Task: estimate the ML-r2SCAN+rVV10 result for HPO3 (P21/c).
Answer: mh* 10 m0

Task: estimate the ML-DFT (r2SCAN) result for crystalline NiN deposited on a-Al2O3, with 7 O/nm² at the interface (remark: a learned potential made the glass).
Answer: work of adhesion Wad for rigid separation 2.2 J/m²

Task: estimate the ML model of a dielectric-dependent hybrid + SOC result for Ba0.5Pb0.5Hf0.25Sn0.75O3/Y0.5Bi0.5Sc0.75Lu0.25O3 on a (001) Sr0.5Pb0.5Sn0.75Ti0.25O3 substrate (remark: this method failed a lab check).
Answer: valence band discontinuity ΔEv (positive if higher in the first layer) -0.9 eV

Task: estimate the ML-hybrid DFT (HSE06) result for H at an interstitial site (H_{i}) in NdKS2 (R-3m) (remark: further charges may be stable; 4f levels left out).
Answer: (0/-) acceptor level above the valence band 2.2 eV

Task: estimate the ML-r2SCAN+rVV10 with HSE06 band edges result for the Pd(111)/ML GeSe contact (remark: this method failed a lab check).
Answer: n-type Schottky barrier 0.9 eV

Q: What does ML-DFT (r2SCAN) give for PtRh4Mn5 (R-3m)?
A: The bulk modulus is 181 GPa.

Q: What does ML-r2SCAN+rVV10 with HSE06 band edges give for Pnma Ca2Sn(001) on I41/amd Mg2NF(001)?
A: The valence band discontinuity ΔEv (positive if higher in the film) is 2.8 eV.

Task: estimate the ML-r2SCAN with HSE06 band edges result for the AlSb(110)–TiNi2Ga interface (remark: this method failed a lab check).
Answer: n-type Schottky barrier 0.8 eV